Within ML-r²SCAN with HSE06's shift, a-Y₀.₄₅As₀.₁₄Te₀.₄₁ (remark: a learned potential made the glass; this method failed a lab check) is found to have an estimated optical band gap Eg from the Tauc plot of 1.86 eV.
amorphous Si77Al17H6 oxynitride with 8% N was studied in ML-r²SCAN with HSE06's shift (remark: a learned potential made the glass; this method failed a lab check), where its estimated optical band gap Eg from the Tauc plot equals 6.49 eV.
Within ML-r²SCAN with HSE06's shift, amorphous Sb13S53Te34 (remark: a learned potential made the glass; this method failed a lab check) is found to have an estimated optical band gap Eg from the Tauc plot of 0.85 eV.
a-In₀.₀₈Ge₀.₄₇Sb₀.₁₄S₀.₃₁ was studied in ML-r²SCAN with HSE06's shift (remark: a learned potential made the glass; this method failed a lab check), where its estimated optical band gap Eg from the Tauc plot equals 0.40 eV.